Predictions of a model fitted to DFT for possibly hypothetical materials (not first-principles results).

Crystal	Space group	Case	Theory	Remark	Result
non-crystalline Hf18.2Sc10.9Al9.7O49N12.2	-	-	ML-r²SCAN+rVV10	a learned potential made the glass	Young's modulus 153 GPa
MgIn4C2S3	R-3m	(10-110) surface	an ML model of the study of adsorption in HSE06 (starting from r²SCAN's structures)	-	adsorption energy of H by HSE06 -0.8 eV